# Properties predicted by machine learning (not calculations)

When La on Ca's site in CaY2ZrO6 (R3) (in the growth that favours it most) is calculated with ML-r2SCAN with HSE06 band edges (remark: further charges may be stable), the E_form at the VBM (q = +1) is -4.09 eV. We ran ML-r2SCAN with HSE06 band edges on a Co-on-Hg substitution in Hg₃BeS₄ (I-42m) (Δμ at the growth limit of lowest defect ΔH_f) (remark: further charges may be stable) and found that its E_form at the VBM (q = +1) is -0.09 eV. When a F-on-O substitution in PbCO₃ (Pnma) (Δμ at the growth limit of lowest defect ΔH_f) is calculated with ML-r2SCAN with HSE06 band edges (remark: further charges may be stable), the E_form at the VBM (q = +1) is -1.53 eV. We ran ML-r2SCAN with HSE06 band edges on a Si-on-Al substitution in ordered Ga₀.₇₅Al₀.₂₅N (Pm) (Δμ at the growth limit of lowest defect ΔH_f) (remark: further charges may be stable) and found that its E_form at the VBM (q = +1) is -2.26 eV. We ran ML-r2SCAN with HSE06 band edges on a La-on-Ca substitution in CaCuP (P6₃/mmc) (Δμ at the growth limit of lowest defect ΔH_f) (remark: further charges may be stable) and found that its E_form at the VBM (q = +1) is 0.55 eV. When an Y-on-Cu substitution in CuInSiS₄ (I-4) (Δμ at the growth limit of lowest defect ΔH_f) is calculated with ML-r2SCAN with HSE06 band edges (remark: further charges may be stable), the E_form at the VBM (q = +1) is 1.55 eV. When an Al-on-Mn substitution in MnCu₃Ni₃O₁₀ (C2/c) (Δμ at the growth limit of lowest defect ΔH_f) is calculated with ML-r2SCAN with HSE06 band edges (remark: further charges may be stable), the E_form at the VBM (q = +1) is 0.98 eV. When interstitial H in Sr2ScBiSbMoO10 (P21/c) (in the growth that favours it most) is calculated with ML-r2SCAN with HSE06 band edges (remark: further charges may be stable), the E_form at the VBM (q = +1) is -0.64 eV. When Hf on Cd's site in Mg2Cd3TeS4 (I-4m2) (in the growth that favours it most) is calculated with ML-r2SCAN+rVV10 with HSE06 band edges (remark: further charges may be stable), the E_form at the VBM (q = +1) is 1.31 eV. We ran ML-r2SCAN+rVV10 with HSE06 band edges on an In-on-Cd substitution in ordered Mg₀.₂₅Cd₀.₇₅Te (P-43m) (Δμ at the growth limit of lowest defect ΔH_f) (remark: further charges may be stable) and found that its E_form at the VBM (q = +1) is -0.94 eV. When O vacancy in LiTaO3 (P4mm) (in the growth that favours it most) is calculated with ML-r2SCAN with HSE06 band edges (remark: further charges may be stable), the E_form at the VBM (q = +1) is -2.22 eV. When an Al vacancy in chalcopyrite AgAlTe₂ (Δμ at the growth limit of lowest defect ΔH_f) is calculated with ML-r2SCAN+rVV10 with HSE06 band edges (remark: further charges may be stable), the E_form at the VBM (q = +1) is 1.73 eV. When antisite S on the Zn sublattice in ordered Cd₀.₅Zn₀.₅S (P-4m2) (Δμ at the growth limit of lowest defect ΔH_f) is calculated with ML-r2SCAN with HSE06 band edges (remark: further charges may be stable), the E_form at the VBM (q = +1) is 1.33 eV. We ran ML-r2SCAN with HSE06 band edges on a F-on-O substitution in AgBiOCl₂ (Cmcm) (Δμ at the growth limit of lowest defect ΔH_f) (remark: further charges may be stable) and found that its E_form at the VBM (q = +1) is -0.89 eV. When a Nb-on-W substitution in Li₂W₂O₇ (P-1) (Δμ at the growth limit of lowest defect ΔH_f) is calculated with ML-r2SCAN with HSE06 band edges (remark: further charges may be stable), the E_form at the VBM (q = +1) is 1.01 eV. We ran ML-r2SCAN+rVV10 with HSE06 band edges on Rh on In's site in In2Se2S (Pnma) (in the growth that favours it most) (remark: further charges may be stable) and found that its E_form at the VBM (q = +1) is 1.12 eV. When a N-on-Se substitution in FeSbSe₃ (Pnma) (Δμ at the growth limit of lowest defect ΔH_f) is calculated with ML-r2SCAN with HSE06 band edges (remark: further charges may be stable), the E_form at the VBM (q = +1) is 2.92 eV. We ran ML-r2SCAN+rVV10 with HSE06 band edges on a Br-on-Se substitution in MoSeS (R3m) (Δμ at the growth limit of lowest defect ΔH_f) (remark: further charges may be stable) and found that its E_form at the VBM (q = +1) is 0.55 eV. When P vacancy in PtIn3P2Te2 (P-4m2) (in the growth that favours it most) is calculated with ML-r2SCAN+rVV10 with HSE06 band edges (remark: further charges may be stable), the E_form at the VBM (q = +1) is 1.62 eV. When a Mg-on-Na substitution in BaNa₂O₂ (I4₁/amd) (Δμ at the growth limit of lowest defect ΔH_f) is calculated with ML-r2SCAN with HSE06 band edges (remark: further charges may be stable), the E_form at the VBM (q = +1) is -2.07 eV. We ran ML-r2SCAN+rVV10 with HSE06 band edges on interstitial H in BaS₂ (C2/c) (Δμ at the growth limit of lowest defect ΔH_f) (remark: further charges may be stable) and found that its E_form at the VBM (q = +1) is 0.24 eV. When a Fe-on-Zr substitution in CaZrV₂O₈ (I-4m2) (Δμ at the growth limit of lowest defect ΔH_f) is calculated with ML-r2SCAN with HSE06 band edges (remark: further charges may be stable), the E_form at the VBM (q = +1) is 2.49 eV. When a B-on-As substitution in CaCuAs (P6₃/mmc) (Δμ at the growth limit of lowest defect ΔH_f) is calculated with ML-r2SCAN with HSE06 band edges (remark: further charges may be stable), the E_form at the VBM (q = +1) is 3.55 eV. When Nb on Zr's site in Zr3SnO8 (I-42m) (in the growth that favours it most) is calculated with ML-r2SCAN with HSE06 band edges (remark: further charges may be stable), the E_form at the VBM (q = +1) is -2.57 eV. We ran ML-r2SCAN with HSE06 band edges on Sr vacancy in SrBeHf2N4 (Cmcm) (in the growth that favours it most) (remark: further charges may be stable) and found that its E_form at the VBM (q = +1) is 3.65 eV. We ran ML-r2SCAN with HSE06 band edges on interstitial F in Li2B3O4F3 (P212121) (in the growth that favours it most) (remark: further charges may be stable) and found that its E_form at the VBM (q = +1) is 0.93 eV. When W on Nb's site in KNaLaNbO5 (P4/nmm) (in the growth that favours it most) is calculated with ML-r2SCAN with HSE06 band edges (remark: further charges may be stable), the E_form at the VBM (q = +1) is -3.95 eV. We ran ML-r2SCAN+rVV10 with HSE06 band edges on antisite O on the F sublattice in BiOF (Pc) (Δμ at the growth limit of lowest defect ΔH_f) (remark: further charges may be stable) and found that its E_form at the VBM (q = +1) is 0.40 eV. When antisite Se on the Zn sublattice in ordered ZnSe₀.₂₅S₀.₇₅ (P-43m) (Δμ at the growth limit of lowest defect ΔH_f) is calculated with ML-r2SCAN with HSE06 band edges (remark: further charges may be stable), the E_form at the VBM (q = +1) is 1.35 eV. We ran ML-r2SCAN with HSE06 band edges on Mn on W's site in Ba2SrWO6 (C2/m) (in the growth that favours it most) (remark: further charges may be stable) and found that its E_form at the VBM (q = +1) is 0.99 eV. We ran ML-r2SCAN+rVV10 with HSE06 band edges on interstitial H in S₂O₃F₂ (P-1) (Δμ at the growth limit of lowest defect ΔH_f) (remark: further charges may be stable) and found that its E_form at the VBM (q = +1) is -0.96 eV. When a Pb-on-Ga substitution in Ga₂S₃ (Imm2) (Δμ at the growth limit of lowest defect ΔH_f) is calculated with ML-r2SCAN with HSE06 band edges (remark: further charges may be stable), the E_form at the VBM (q = +1) is 0.46 eV.